Formula & Theory & Remark & Schottky barrier height for electrons [eV] \\
\hline
V(110) contact to PtTe2 monolayer & ML-r2SCAN+rVV10 with HSE06 band edges & this method failed a lab check & 1.06 \\
monolayer SnSe on TiN(110) & ML-r2SCAN+rVV10 with HSE06 band edges & this method failed a lab check & 0.80 \\
monolayer Bi2Se3 on Sc(10-10) & ML-r2SCAN+rVV10 with HSE06 band edges & this method failed a lab check & -0.46 \\
Re(10-10) contact to Sb2Te3 monolayer & ML-r2SCAN+rVV10 with HSE06 band edges & this method failed a lab check & -0.10 \\
Cu3Au(111) contact to WSe2 monolayer & ML-r2SCAN+rVV10 with HSE06 band edges & this method failed a lab check & 0.73 \\
monolayer ZrS2 on Ta2Se & ML-r2SCAN+rVV10 with HSE06 band edges & this method failed a lab check & 0.26 \\
Ir(111) contact to phosphorene monolayer & ML-r2SCAN+rVV10 with HSE06 band edges & this method failed a lab check & 0.39 \\
monolayer α-In2Se3 (octahedral In down) on Co(0001) & ML-r2SCAN+rVV10 with HSE06 band edges & this method failed a lab check & -0.31 \\
monolayer TiS3 on MoSi2(110) & ML-r2SCAN+rVV10 with HSE06 band edges & this method failed a lab check & 0.16 \\
IrTe2 contact to ZrNCl monolayer & ML-r2SCAN+rVV10 with HSE06 band edges & this method failed a lab check & 0.45 \\
Cu(100) contact to InSe monolayer & ML-r2SCAN+rVV10 with HSE06 band edges & this method failed a lab check & 0.23 \\
NbSe2 contact to PtSe2 monolayer & ML-r2SCAN+rVV10 with HSE06 band edges & this method failed a lab check & 1.34 \\